Right, the ML-estimated band gap of W$_{0.9}$Bi$_{0.1}$O$_{3}$ is 1.4 electronvolts.
Right, the ML-estimated band gap of Ag$_{2}$GeSe$_{4}$Sr is 1.2 electronvolts.
Right, the ML-estimated band gap of Cd0.6Zn1.4SbN3 (P63mc) is 1.8 electronvolts.
Right, the ML-estimated band gap of NdHCl$_{2}$ (P6$_{3}$/mmc) is 4.8 electronvolts.